# Neural-network predictions for possibly hypothetical materials (not simulated directly)

Compound  Symmetry  System  Functional  Remark  Transition level below conduction band (0/-1) [eV]
palladium selenite  P2_1/m, No. 11  N_O defect  ML-HSE06  further charges may be stable  1.38
Na4CdSi2S7  Cc, No. 9  B_Si defect  ML-r²SCAN with HSE06 band edges  further charges may be stable  2.80
Cu2HgSiTe2S2  C2  N on Te's site  ML-HSE06  further charges may be stable  1.02
Ca4P6N12S  I-43m, No. 217  S_i defect  ML-DD-RSH-CAM  further charges may be stable  2.77
Ba2Sn intermetallic  Pnma, No. 62  K_Ba defect  ML-r²SCAN with HSE06 band edges  further charges may be stable  0.32
BaAs2O6  C2/c, No. 15  N_O defect  ML-r²SCAN with HSE06 band edges  further charges may be stable  2.70
Sr2V2O7  C2/m  Pb on V's site  ML-r²SCAN with HSE06 band edges  further charges may be stable  2.95
Tb2Ti2O5S2  I4/mmm, No. 139  Al_Ti defect  ML-r²SCAN with HSE06 band edges  further charges may be stable; 4f levels left out  1.90
yttrium scandium selenide (YScSe3)  C2/m, No. 12  N_Se defect  ML-r²SCAN+rVV10 with HSE06 band edges  further charges may be stable  1.36
Ag2Al2TeSe3  I-43m  Se vacancy  ML-DD-RSH-CAM  further charges may be stable  0.52
calcium tin arsenide (Ca5Sn2As6)  Pbam, No. 55  Sb_As defect  ML-r²SCAN+rVV10 with HSE06 band edges  further charges may be stable  0.01
LiBaAsSe3  P-3  As vacancy  ML-r²SCAN+rVV10 with HSE06 band edges  further charges may be stable  1.26
Ag2SnTe2Se  Cmc2_1, No. 36  As_Sn defect  ML-HSE06  further charges may be stable  0.18
Mg2Ge  Fm-3m  Al on Ge's site  ML-r²SCAN with HSE06 band edges  further charges may be stable  0.43
CaBi2B4O10  P2_1, No. 4  Sn_Bi defect  ML-r²SCAN with HSE06 band edges  further charges may be stable  2.43
Ra2GeAs4SeO13  C2/c  As vacancy  ML-r²SCAN with HSE06 band edges  further charges may be stable  2.61
Ag2In2OS3  C2, No. 5  Va_O defect  ML-r²SCAN with HSE06 band edges  further charges may be stable  0.01
ordered GaAs0.25P0.75  P-43m, No. 215  C_P defect  ML-r²SCAN with HSE06 band edges  further charges may be stable  1.95
calcium platinum oxide (Ca5Pt2O9)  P321, No. 150  N_O defect  ML-HSE06  further charges may be stable  2.23
magnesium niobium nitride (Mg2NbN3)  C2/c, No. 15  Li_Mg defect  ML-DD-RSH-CAM  further charges may be stable  2.50
Tl2Au4S3  C2/m  Au vacancy  ML-HSE06  further charges may be stable  1.12
Be3SeS2  Cc  Se vacancy  ML-DD-RSH-CAM  further charges may be stable  0.49
K2Ca6Si4O15  P2/c  Al on Si's site  ML-HSE06  further charges may be stable  5.46
ScAsS3  Pnma, No. 62  C_As defect  ML-HSE06  further charges may be stable  0.85
potassium sulfide (KS3)  Aea2, No. 41  H_i defect  ML-r²SCAN+rVV10 with HSE06 band edges  further charges may be stable  1.36
strontium tantalum fluoride (SrTaF7)  P2_1/m, No. 11  Co_Ta defect  ML-DD-RSH-CAM  further charges may be stable  6.02
scandium mercury selenide (ScHgSe2)  R3m, No. 160  Hg_Se defect  ML-HSE06  further charges may be stable  0.14
cesium sodium indium antimonide (Cs6Na3InSb4)  P6_3/mmc, No. 194  C_Sb defect  ML-r²SCAN+rVV10 with HSE06 band edges  further charges may be stable  0.10
Li4UO5  I4/m  Nb on U's site  ML-r²SCAN with HSE06 band edges  further charges may be stable  3.00
octalithium plumbate  R-3, No. 148  N_O defect  ML-HSE06  further charges may be stable  1.70
zinc silicon arsenide  I-42d, No. 122  Al_Si defect  ML-HSE06  further charges may be stable  1.74
scandium nitride  Fm-3m, No. 225  Co_Sc defect  ML-HSE06  further charges may be stable  0.58